Within ML-DFT (r2SCAN), a (110) slab of orthorhombic Fe$_2$B (diiron boride) (space group Pnnm, orthorhombic) is found to have an OH adsorption energy (r2SCAN) of -0.97 eV.